amorphous Si66Ti15B10Ca9 oxide was studied in ML-r2SCAN+rVV10 (remark: a learned potential made the glass), where its Young's modulus equals 60 GPa.